ML estimates for known or invented materials (not simulated directly).

formula; space group; method; shear modulus G [GPa]
tetragonal MgScZr2; P4mm, no. 99; ML-r2SCAN meta-GGA; 34.4
tetragonal Al6Mg3P4SiTe8; I-4, no. 82; ML-r2SCAN meta-GGA; 25.1
orthorhombic Ba2MgNNbO4; Cmcm, no. 63; ML-r2SCAN meta-GGA; 68
trigonal Ga2La2Pd3Rh; P-3, no. 147; ML-r2SCAN meta-GGA; 26.2
tetragonal CrGePt; I4mm, no. 107; ML-r2SCAN meta-GGA; 47.0
triclinic As4Ga2In2TeZn; P1, no. 1; ML-r2SCAN+rVV10; 33.0
tetragonal F2Pb2Te; I4/mmm, no. 139; ML-r2SCAN+rVV10; 23.4
tetragonal GeLi2MgTe4; I-4, no. 82; ML-r2SCAN+rVV10; 10.7